Machine-learning estimates, not calculations

Calculations on rhombohedral B6As(10-11) with a cubic Nb3Te(110) overlayer with surrogate r2SCAN+rVV10 (remark: this method failed a lab check: work of separation) yield a work per unit area to separate the interface into two free surfaces of 5.2 J/m2.
Calculations on cubic KI(110) with a cubic ZrRh3(111) overlayer with surrogate r2SCAN+rVV10 (remark: this method failed a lab check: work of separation) yield a work per unit area to separate the interface into two free surfaces of 0.8 J/m2.
With surrogate r2SCAN+rVV10, we obtain for P63/mmc V2GaC(0001) on Pm-3m LaZn(111) a work per unit area to separate the interface into two free surfaces of 3 J/m2.
Calculations on trigonal HfS2(0001) with a tetragonal CuAl2(101) overlayer with surrogate r2SCAN+rVV10 (remark: this method failed a lab check: work of separation) yield a work per unit area to separate the interface into two free surfaces of 0.5 J/m2.
With surrogate r2SCAN+rVV10, we obtain for hexagonal BaAgP(10-10) with a cubic Ir3Ge7(100) overlayer (remark: this method failed a lab check: work of separation) a work per unit area to separate the interface into two free surfaces of 1.4 J/m2.
Calculations on hexagonal Co(10-10) with a tetragonal MoSi2(101) overlayer with surrogate r2SCAN+rVV10 yield a work per unit area to separate the interface into two free surfaces of 4.1 J/m2.
Calculations on rhombohedral Ni3S2(10-11) with a cubic ScSb(100) overlayer with surrogate r2SCAN+rVV10 yield a work per unit area to separate the interface into two free surfaces of 1.6 J/m2.
Calculations on Tl(0001) in contact with KCl(110) with surrogate r2SCAN+rVV10 (remark: this method failed a lab check: a work of adhesion's change between two substrates) yield a reversible work per unit area to separate the interface into two free surfaces of 0.3 J/m2.